Approximate values from a learned model for possibly hypothetical materials (not calculations)

[ML-r2SCAN+rVV10] a-B0.69Al0.27Y0.04ON0.33 (remark: a learned potential made the glass): mass density (ρ) = 2.45 g cm⁻³
[ML-r2SCAN+rVV10] Sn5PbSe6 (tin lead selenide) in C2/m: K0 = 54 GPa
[ML-r2SCAN] Ga2GeO4F2 in Pnma: isotopically pure average lattice thermal conductivity at 300 K (r2SCAN, BTE) = 12.6 W m⁻¹ K⁻¹
[ML-r2SCAN+rVV10] BaMg2Sb2(0001) [P-3m1]/MgTiO3(0001) [R-3] interface (remark: this method failed a lab check): interfacial work of separation = 1.33 J m-2
[ML-r2SCAN] skutterudite RhAs3: predicted Eg = 0.00 eV
[ML-DD-RSH-CAM] ZnSnN2 (zinc tin nitride) in I-42d, W at the Sn position (remark: further charges may be stable): (1+/0) thermodynamic transition level above the valence band edge = 1.28 eV
[ML-r2SCAN+rVV10] C13H11CdNO7 in P-1: heat of formation = -0.50 eV per atom
[ML-r2SCAN with HSE06 band edges] RhPb–6H-SiC(0001) interface (remark: this method failed a lab check): electron injection barrier = 1.09 eV
[ML-r2SCAN] KBa3Ti5Ta3O21 in Cmc21: isotopically pure average lattice thermal conductivity at 300 K (r2SCAN, BTE) = 1.97 W m⁻¹ K⁻¹
[ML-r2SCAN] Ag6TeO8 in R-3, neutral missing O atom, under oxygen-rich conditions: defect formation enthalpy ΔHf = 0.62 eV
[ML-r2SCAN] Ti5V3 intermetallic in Pmm2: plasma frequency = 2.41 eV
[ML-r2SCAN] amorphous SiO2/HfO2 with an oxide layer of 50% U and 50% Yb (remark: a learned potential made the glass; this method failed a lab check; the HfO2 is largely crystalline): Vth change = -0.112 V
[ML-r2SCAN+rVV10] ThHOI in R3m: predicted Eg = 3.37 eV
[ML-r2SCAN] Pa3U3Zr8Si2Sb8 in P4mm: predicted Eg = 0.00 eV
[ML-r2SCAN] Ca3La3Zn4Pd4Pt4 in Cmm2: heat of formation = -0.88 eV per atom
[ML-r2SCAN] TiZn2Pd2Rh5 intermetallic in P4/mmm: plasma frequency = 4.38 eV
[ML-r2SCAN+rVV10] HfB2(0001) [P6/mmm]/BaSiN2(010) [Cmce] interface (remark: this method failed a lab check): interfacial work of separation = 0.87 J m-2
[ML-HSE06 + spin-orbit coupling] junction between In0.5625Ga0.4375P and MgS, coherently strained to (110)-oriented GaP0.8125Sb0.1875 (remark: this method failed a lab check): valence band offset Ev(In0.5625Ga0.4375P) − Ev(MgS) = 2.17 eV
[ML-r2SCAN with HSE06's shift] a-Si0.61Hf0.39O0.86N0.76 (remark: a learned potential made the glass; this method failed a lab check): predicted Tauc gap = 4.05 eV
[ML-r2SCAN and r2SCAN+rVV10] Sn4GeS6 in Cc: optical dielectric constant = 8.6
[ML-r2SCAN+rVV10] a-HfO2-P2O5-SiO2 (molar ratio 75.8:9.9:14.3) (remark: a learned potential made the glass): formation energy per atom = -3.37 eV per atom
[ML-r2SCAN+rVV10] AlBe2SbTe2 in Pmmm: heat of formation = -0.25 eV per atom
[ML-r2SCAN] Y4MgCdO8 (yttrium magnesium cadmium oxide) in R-3m: predicted Eg = 3.59 eV
[an ML model of a dielectric-dependent hybrid + spin-orbit coupling] junction between β-Al1.5Ga0.5O3 and β-AlIn0.5Ga0.5O3, coherently strained to (010)-oriented β-In0.25Ga1.75O3 (remark: this method failed a lab check): valence band offset Ev(β-Al1.5Ga0.5O3) − Ev(β-AlIn0.5Ga0.5O3) = -0.05 eV
[ML-r2SCAN] CoGa3–ZnSe(110) interface: interface energy per unit area = 0.85 J m-2
[ML-r2SCAN with HSE06 band edges] Rh2O3(II), N at the O position, optimal growth conditions for forming the defect (remark: further charges may be stable): energy of defect formation with the Fermi level at the gap centre = 1.79 eV
[ML-r2SCAN] crystalline HfNb on amorphous Al2O3 with 4.5 O/nm² between them (remark: a learned potential made the glass): unrelaxed Wad = 2.62 J m-2
[an ML model of a dielectric-dependent hybrid + spin-orbit coupling] junction between PbSnO3 and SrZr0.75Sn0.25O3, coherently strained to (001)-oriented SrHfO3 (remark: this method failed a lab check): valence band offset Ev(PbSnO3) − Ev(SrZr0.75Sn0.25O3) = 1.07 eV
[ML-r2SCAN with HSE06's shift] amorphous Hf44Si38Sc18 oxide (remark: a learned potential made the glass; this method failed a lab check): predicted Tauc gap = 5.86 eV
[ML-r2SCAN+rVV10] K(110)/CaSnO3(001) (orthorhombic perovskite type) (remark: this method failed a lab check): interfacial work of separation = 1.03 J m-2
[ML-HSE06] Na4MoO5 in P-1: predicted Eg = 4.26 eV
[ML-r2SCAN] Ca2AlGaSb4 (calcium aluminum gallium antimonide) in Pbam: plasma frequency = 2.33 eV